# Learned estimates of DFT results for real and hypothetical materials (not calculations)

C17H13CuBr3O6 in C2, monoclinic; ML-r2SCAN+rVV10; Debye temperature 260 K
ZrTeSe in R3m; ML-r2SCAN+rVV10; Debye temperature 189 K
Al4AuNiY2 in Amm2, orthorhombic; ML-r²SCAN; Debye temperature 408 K
Ba3SF3 in R-3, rhombohedral; ML-r2SCAN+rVV10; Debye temperature 247 K
Zn4AuCa2Ge3 in P-4m2, tetragonal; ML-r²SCAN; Debye temperature 272 K
InMg14Se in P4/mmm, tetragonal; ML-r²SCAN; Debye temperature 336 K
SnLa3N in Cmcm, orthorhombic; ML-r²SCAN; Debye temperature 235 K
Ag4CrMnO12 in P1, triclinic; ML-r2SCAN+U; Debye temperature 292 K
AuBi3Hg2Ti6 in P4/mmm, tetragonal; ML-r²SCAN; Debye temperature 242 K
Rh2Mg6Li in P4_2/mnm, tetragonal; ML-r²SCAN; Debye temperature 359 K
Ca7BiAu12 in Cmme; ML-r²SCAN; Debye temperature 174 K
TlBaF5 in P2_12_12_1, orthorhombic; ML-r2SCAN+U; Debye temperature 248 K
Bi2Sb2Se3S3 in C2/m, monoclinic; ML-r2SCAN+rVV10; Debye temperature 176 K
TaCu2O5 in C2/c, monoclinic; ML-r²SCAN; Debye temperature 443 K
Ti4Ge2SeS in P-6m2, hexagonal; ML-r²SCAN; Debye temperature 481 K
Y3Sc3Fe2Ge6Ir4 in Amm2, orthorhombic; ML-r²SCAN; Debye temperature 349 K
ZnPuAsO in R-3m, rhombohedral; ML-r²SCAN; Debye temperature 291 K
Co2BiAsPd10 in I-4m2; ML-r²SCAN; Debye temperature 270 K
Ag2Rh4NiZn in P4/mmm, tetragonal; ML-r²SCAN; Debye temperature 326 K
Pd2YLaAs2 in P-3m1, trigonal; ML-r²SCAN; Debye temperature 284 K
Zn7Co5Mg in Imm2, orthorhombic; ML-r²SCAN; Debye temperature 370 K
Sc2Au2Zn in P4/mbm; ML-r²SCAN; Debye temperature 221 K
Mo2MnSe2N4 in Pc, monoclinic; ML-r2SCAN+rVV10; Debye temperature 361 K
PdNb3In4 in Pmmm, orthorhombic; ML-r²SCAN; Debye temperature 299 K